formula & symmetry & system & theory & remark & result \\
\hline
Fe$_{10}$V$_2$Lu & Immm & (103) facet & ML-r2SCAN+rVV10 & - & surface energy 2.70 J/m^2 \\
Pm-3m SmRh(100) on Fm-3m PbSe(100) & - & - & ML-r2SCAN+rVV10 with HSE06 band edges & this method failed a lab check; 4f levels left out & Schottky barrier Φ$_n$ 0.02 eV \\